The room-temperature ML-estimated electron work function of Ti16In6PSe16 is 5.30 eV.

The ML-estimated work function of NdTi6Ni3S14 is 5.26 eV (room temperature).

Update: orthorhombic O3Y (Cmcm, no. 63) ML-estimated work function is 4.74 electron-volts.